Output of a DFT surrogate for possibly hypothetical materials (not calculations).

According to ML-r2SCAN+rVV10, a PtTe contact to 1L tungsten diselenide has an unrelaxed work of separation W_sep of 0.33 J/m2.
At the ML-DFT (r2SCAN) level, BiZnInF6 [P312, no. 149] shows a hole mass of 1.96 m₀.
According to ML-r2SCAN+U, BaAc2Cr2O7 [P42/m, no. 84] has a hole mass of 7.8 m₀.
According to ML-r2SCAN+rVV10, the (101) face of Na2ZnSnO4 [I-4, no. 82] has a surface energy of 0.94 J/m2.
At the ML-HSE06, on the structure from r2SCAN level, Ag2HgSiSe4 [I-4, no. 82] shows a high-frequency dielectric constant (HSE06) of 7.42.
According to ML-r2SCAN+rVV10, cubic niobium-germanium(110)/rhombohedral sodium yttrium sulfide (10-14), coincidence cell 4 (remark: this method failed a lab check) has a work of separation per unit area of 1.63 J/m2.
According to ML-hybrid DFT (HSE06), YIn24Al7N32 [P1] has an estimated electronic band gap of 1.56 eV.
At the ML-DFT-PBEsol level, the (221) face of ScCu [Pm-3m, no. 221] shows a surface energy of 1.60 J/m2.